Estimated by a model fitted to DFT

Q: What does ML-predicted HSE06 give for Te on Si's site next to interstitial Li in 4H-SiC in P63mc (remark: shallow levels aren't counted)?
A: The trap level Et − Ev (0/−) is 3.05 eV.

Task: estimate the ML-estimated HSE06 result for an interstitial Li atom neighboring substitutional Br on the O site (Liᵢ–Br_O) in quartz (SiO₂) in #154 (remark: shallow levels aren't counted).
Answer: trap level Et − Ev (0/2−) 7.55 eV

Task: estimate the ML-HSE06 result for substitutional Si on the Al site neighboring substitutional Cu on the Al site (SiAl–CuAl) in theta-Al₂O₃ (remark: shallow levels aren't counted).
Answer: trap level Et − Ev (+/0) 1.04 eV